Please note that all values here are machine-learned estimates of the indicated method's results, not actual calculations or measurements. Some random noise has been added.

Q: What is the surrogate r²SCAN dopant segregation energy (best interface site relative to the semiconductor interior, negative if the interface is preferred) for the Li (bcc)/SiGe(110) heterointerface hosting one Cl atom in an interstitial position (remark: an idealized interface)? A: -4.92 eV.
Based on surrogate r²SCAN, the segregation energy (dopant energy at the best interface site minus that inside the semiconductor) for the Rh/Si(111) interface with one Zn atom in an interstitial position (remark: an idealized interface) is estimated at -2.6 eV.
Entry for the Ti_i defect at the interface that Si(111) forms with Re (hcp) (remark: an idealized interface): surrogate r²SCAN segregation energy (dopant energy at the best interface site minus that inside the semiconductor) = -1.2 eV.
Estimated segregation energy (best interface site versus semiconductor bulk, negative values favour pile-up) for the a-HfTiO4/Si(001) heterointerface hosting one B atom in an interstitial position (remark: an idealized interface; a learned potential made the glass) (surrogate r²SCAN): -1.8 eV.
